The V_S defect in W2Se3S (P-6m2, hexagonal) was studied in ML-r2SCAN+rVV10 with HSE06 band edges (remark: further charges may be stable), where its transition level above valence band (0/-1) equals 0.98 eV. The N_Se defect in CsAs2Se3 (Pnma, orthorhombic) was studied in ML-r2SCAN+rVV10 with HSE06 band edges (remark: further charges may be stable), where its transition level above valence band (0/-1) equals 0.63 eV. Ca vacancy in CaBi2O6 (P321) was studied in ML-r2SCAN with HSE06 band edges (remark: further charges may be stable), where its transition level above valence band (0/-1) equals 1.32 eV. The V_H defect in KIrZnH6 (P312, trigonal) was studied in ML-DD-RSH-CAM (remark: further charges may be stable), where its transition level above valence band (0/-1) equals 4.07 eV. Within ML-DD-RSH-CAM, the V_S defect in MgNi3S4 (R-3m, rhombohedral) (remark: further charges may be stable) is found to have a transition level above valence band (0/-1) of 1.58 eV. Within ML-DFT-HSE06, the V_Mg defect in Y2Mg2ScSb3O14 (R-3m, rhombohedral) (remark: further charges may be stable) is found to have a transition level above valence band (0/-1) of 1.12 eV. Within ML-r2SCAN+rVV10 with HSE06 band edges, N on Se's site in Zr3Sn2Se8 (C2/m) (remark: further charges may be stable) is found to have a transition level above valence band (0/-1) of 0.00 eV. Within ML-DFT-HSE06, the V_Ga defect in GaAsSe (Pnma, orthorhombic) (remark: further charges may be stable) is found to have a transition level above valence band (0/-1) of 0.44 eV. The V_Zn defect in ZnInSbTe (R3m, rhombohedral) was studied in ML-r2SCAN+rVV10 with HSE06 band edges (remark: further charges may be stable), where its transition level above valence band (0/-1) equals 0.04 eV. Within ML-DD-RSH-CAM, the Cl_O defect in Li2O2 (P-62m, hexagonal) (remark: further charges may be stable) is found to have a transition level above valence band (0/-1) of 3.62 eV. The Nb_Mo defect in Sr2Si3Hg2Mo6S22 (C2/c, monoclinic) was studied in ML-DFT-HSE06 (remark: further charges may be stable), where its transition level above valence band (0/-1) equals 0.52 eV. As on Al's site in AlAs (F-43m) was studied in ML-DD-RSH-CAM (remark: further charges may be stable), where its transition level above valence band (0/-1) equals 2.27 eV. The Cr_La defect in Ba3La2Sb4 (C2221, orthorhombic) was studied in ML-r2SCAN with HSE06 band edges (remark: further charges may be stable), where its transition level above valence band (0/-1) equals 0.31 eV. Sn vacancy in CuInSn2SiN4 (Cc) was studied in ML-DD-RSH-CAM (remark: further charges may be stable), where its transition level above valence band (0/-1) equals 0.38 eV. Sb on Sn's site in CuAlSnSe4 (I-4) was studied in ML-DFT-HSE06 (remark: further charges may be stable), where its transition level above valence band (0/-1) equals 1.16 eV. Within ML-DFT-HSE06, the Mg_Ga defect in AlGaAs2 (I-42d, tetragonal) (remark: further charges may be stable) is found to have a transition level above valence band (0/-1) of 0.02 eV. The Be_Al defect in Al2O3 (R-3c, rhombohedral) was studied in ML-DD-RSH-CAM (remark: further charges may be stable), where its transition level above valence band (0/-1) equals 2.64 eV. The V_Zn defect in Zn8Bi3Sb13 (P1, triclinic) was studied in ML-DFT-HSE06 (remark: further charges may be stable), where its transition level above valence band (0/-1) equals 0.05 eV. Within ML-r2SCAN with HSE06 band edges, the Al_Ti defect in SrTiSnO5 (Pm, monoclinic) (remark: further charges may be stable) is found to have a transition level above valence band (0/-1) of 1.24 eV. Within ML-DFT-HSE06, the Nb_i defect in NbVBi2O8 (Pm, monoclinic) (remark: further charges may be stable) is found to have a transition level above valence band (0/-1) of 3.17 eV. Within ML-r2SCAN with HSE06 band edges, the Mg_Ga defect in Ca2AlGaS5 (Cmc21, orthorhombic) (remark: further charges may be stable) is found to have a transition level above valence band (0/-1) of 0.65 eV. The W_Nb defect in KCu2NbSe4 (Ama2, orthorhombic) was studied in ML-r2SCAN+rVV10 with HSE06 band edges (remark: further charges may be stable), where its transition level above valence band (0/-1) equals 2.06 eV. The O_S defect in Cu2GaBS4 (I-4, tetragonal) was studied in ML-DFT-HSE06 (remark: further charges may be stable), where its transition level above valence band (0/-1) equals 2.26 eV. Within ML-r2SCAN with HSE06 band edges, Li on Mg's site in Ba2Mg(BO3)2 (R-3m) (remark: further charges may be stable) is found to have a transition level above valence band (0/-1) of 0.98 eV.